Properties predicted by machine learning (not first-principles results)

Formula	Space group	Functional	E$_{form}$ [eV per atom]
YCuN2S6	#14	ML-r2SCAN	-0.46